Machine-learning estimates for known or invented materials (not first-principles results):

Crystal; Functional; Remark; Work of separation [J/m^2]
Pnnm In4Se3(010) on Pmmn Cu3Al(100); ML-r2SCAN+rVV10; this method failed a lab check; 0.87
BiSe2(10-1) deposited on Ba4Ta2O9(10-10); ML-r2SCAN+rVV10; this method failed a lab check; 0.69
Bi2O2Te(101) deposited on CaS(100), coincidence cell 2; ML-r2SCAN+rVV10; this method failed a lab check; 0.50
YF3(101) deposited on t-ZrO2(001); ML-r2SCAN+rVV10; this method failed a lab check; 1.33
LaRh2(110) deposited on Ca3SnO(110); ML-r2SCAN+rVV10; this method failed a lab check; 2.04
Hf2Ge(211) deposited on RbLaO2(10-14), coincidence cell 2; ML-r2SCAN+rVV10; this method failed a lab check; 1.27
Fm-3m SrO(100) on Pa-3 MgTe2(100); ML-r2SCAN+rVV10; this method failed a lab check; 0.34
Ti2InN(0001) deposited on GeS(001); ML-r2SCAN+rVV10; this method failed a lab check; 3.17